Q: What does ML-r2SCAN with HSE06 band edges give for an YAu/Si(001) Schottky contact, with O segregated at the interface (remark: this method failed a lab check)?
A: The electron barrier is 0.15 eV.